Machine-learning estimates, not calculations

Within ML-predicted HSE06, the nearest-neighbour pair of the Fe interstitial and an interstitial N atom in c-Si is found to have a complex binding energy, Fe_i(+1) + N_i(0) → Fe_i–N_i(+1) of 1.27 eV.